Rough figures, taken from calculations and perturbed at random

hexagonal La₂O₃, fluorine substitutional on oxygen adjacent to an oxygen vacancy / approximate HSE06 / transition level above valence band (-2/-3) 5.08 eV
hexagonal GaN, cadmium substitutional on gallium adjacent to a nitrogen vacancy / approximate HSE06 / binding energy (positive if they attract) (Cd_Ga(0) + v_N(+2) → Cd_Ga–v_N(+2)) 2.35 eV
diamond (C), sulfur at a substitutional site adjacent to sulfur at a substitutional site / approximate HSE06 / binding energy (positive if they attract) (S_C(-1) + S_C(-1) → S_C–S_C(-2)) 2.99 eV
rhombohedral perovskite AlLaO₃, fluorine substitutional on oxygen adjacent to a lanthanum vacancy / approximate HSE06 / transition level above valence band (+2/+1) 0.2 eV
rutile GeO₂, aluminum substitutional on germanium adjacent to a nitrogen substitutional on oxygen / approximate HSE06 (remark: Al_Ge–N_O(+4) may not be converged; Al_Ge–N_O(+3) has rearranged away from the named sites) / transition level above valence band (+4/+3) 0.47 eV
c-BN, oxygen substitutional on nitrogen adjacent to a nitrogen vacancy / approximate HSE06 (remark: O_N–v_N can rearrange into a lower defect) / transition level above valence band (+2/0) 2.82 eV
α-Al2O3 (space group R-3c), Zr on Al's site next to interstitial H / approximate HSE06 / binding energy (positive if they attract) (Zr_Al(+1) + H_i(-1) → Zr_Al–H_i(0)) 2.12 eV
magnesium oxide MgO (space group Fm3̄m), nitrogen substitutional on oxygen adjacent to an oxygen vacancy / approximate HSE06 (remark: N_O–v_O(+5) may not be converged) / transition level above valence band (+5/+2) 0.22 eV